Machine-learning estimates, not calculations

[ML-predicted HSE06] CaF2 (Fm-3m, cubic), copper interstitial paired with the oxygen interstitial (remark: shallow levels aren't counted): (2+/+) charge transition level above the VBM = 2.72 eV
[ML-HSE06] monoclinic ZrO2 (P2_1/c, monoclinic), substitutional indium impurity at the zirconium site paired with a substitutional magnesium impurity at the zirconium site: E_bind for In(Zr)′ + Mg(Zr)′′ ⇌ (In(Zr)-Mg(Zr))′′′ (energy released on pairing) = -0.26 eV
[ML-HSE06] wurtzite GaN (P63mc), B on Ga's site next to Si on N's site: E_bind for B(Ga)^{×} + Si(N)^{•} ⇌ (B(Ga)-Si(N))^{•} (energy released on pairing) = 1.4 eV
[ML-estimated HSE06] diamond-cubic Ge (Fd-3m), Te on Ge's site next to Te on Ge's site: E_bind for Fermi energy at the valence band edge (energy released on pairing) = -1.63 eV
[ML-predicted HSE06] InGaZnO4 (P2/m, monoclinic), substitutional niobium impurity at the indium site paired with a substitutional niobium impurity at the indium site, chemically ordered alloy: E_bind for Fermi energy at mid-gap (energy released on pairing) = -0.81 eV
[ML-predicted HSE06] rutile GeO2 (P4_2/mnm, tetragonal), substitutional phosphorus impurity at the oxygen site paired with a substitutional antimony impurity at the germanium site: E_bind for Fermi energy at the conduction band edge (energy released on pairing) = 0.7 eV
[surrogate HSE06] hexagonal BN, substitutional gallium impurity at the boron site paired with a substitutional tantalum impurity at the boron site (remark: shallow levels aren't counted): (+/0) charge transition level above the VBM = 3.04 eV
[ML-estimated HSE06] zinc-blende GaP (F-43m, cubic), interstitial ruthenium (Ru(i)) diffusion, neutral: migration barrier = 0.97 eV
[surrogate HSE06] bromellite (BeO), substitutional carbon impurity at the oxygen site paired with the chromium interstitial (remark: shallow levels aren't counted): (6+/5+) charge transition level below the CBM = 9.34 eV
[ML-predicted HSE06] β-Ga2O3 (C2/m, monoclinic), substitutional lithium impurity at the gallium site paired with a gallium vacancy defect (remark: shallow levels aren't counted): (4-/5-) charge transition level above the VBM = 3.01 eV
[ML-HSE06] bixbyite In2O3 (Ia-3, cubic), substitutional calcium impurity at the indium site paired with a substitutional gallium impurity at the indium site: E_bind for Ca(In)′ + Ga(In)^{×} ⇌ (Ca(In)-Ga(In))′ (energy released on pairing) = 0.07 eV
[ML-predicted HSE06] monoclinic HfO2, substitutional boron impurity at the hafnium site paired with a substitutional nitrogen impurity at the oxygen site (remark: shallow levels aren't counted): (2-/3-) charge transition level above the VBM = 5.59 eV
[estimated HSE06] tetragonal SrTiO3, substitutional beryllium impurity at the titanium site paired with the sodium interstitial (remark: shallow levels aren't counted): (+/-) charge transition level above the VBM = 0.84 eV
[ML-HSE06] Si-I, antimony substitutional paired with the iron interstitial (remark: shallow levels aren't counted): (2+/+) charge transition level below the CBM = 0.8 eV
[ML-estimated HSE06] α-SnO, substitutional sulfur impurity at the oxygen site paired with a substitutional strontium impurity at the tin site: E_bind for S(O)^{×} + Sr(Sn)^{×} ⇌ (S(O)-Sr(Sn))^{×} (energy released on pairing) = -0.11 eV
[surrogate HSE06] quartz (SiO2) (P3_221, trigonal), substitutional boron impurity at the silicon site paired with the vanadium interstitial (remark: shallow levels aren't counted): (2+/+) charge transition level above the VBM = 0.27 eV
[estimated HSE06] alpha-Al2O3 (R-3c), Ca on Al's site next to interstitial Na: E_bind for Ca(Al)′ + Na(i)^{•} ⇌ (Ca(Al)-Na(i))^{×} (energy released on pairing) = 0.61 eV
[estimated HSE06] C (Fd-3m, cubic), chlorine substitutional paired with a hydrogen substitutional (remark: shallow levels aren't counted): (2+/+) charge transition level below the CBM = 4.43 eV
[ML-estimated HSE06] zinc-blende GaAs (F-43m, cubic), substitutional carbon impurity at the arsenic site paired with the nickel interstitial (remark: shallow levels aren't counted): (+/0) charge transition level above the VBM = 0.3 eV
[ML-predicted HSE06] MgO (Fm-3m), Al on Mg's site next to Ti on Mg's site: E_bind for Al(Mg)^{•} + Ti(Mg)^{•} ⇌ (Al(Mg)-Ti(Mg))^{••} (energy released on pairing) = -0.38 eV
[ML-predicted HSE06] 3C-SiC, substitutional beryllium impurity at the silicon site paired with the vanadium interstitial (remark: shallow levels aren't counted): (+/0) charge transition level above the VBM = 1.43 eV
[ML-estimated HSE06] wurtzite AlN (P6_3mc, hexagonal), substitutional oxygen impurity at the nitrogen site paired with the sodium interstitial (remark: shallow levels aren't counted): (2+/0) charge transition level below the CBM = 1.49 eV
[ML-HSE06] rhombohedral LaAlO3 (R-3c, rhombohedral), interstitial gold (Au(i)) diffusion, -1 charge state: migration barrier = 1.1 eV
[ML-predicted HSE06] HfZrO4 (Pc), Na on Zr's site next to Ti on Hf's site, an ordered alloy (remark: shallow levels aren't counted): (0/-) charge transition level above the VBM = 0.92 eV